Formula; Symmetry; Method; Valence band maximum below the vacuum level [eV]
(10-10) trigonal UO3 surface; P-3m1, trigonal; ML-r2SCAN; 7.87